Estimates for ideal, clean interfaces

surrogate r2SCAN+rVV10 predicts that the Zr$_5$Al$_3$C(0001)/Bi$_2$Se$_3$(0001) interface (remark: this method failed a lab check: work of separation) has a work of separation W$_{sep}$ of 2.39 J/m².
surrogate r2SCAN+rVV10 gives the ZrC(100)/Pt$_2$Si(100) interface a work of separation W$_{sep}$ of 2.69 J/m².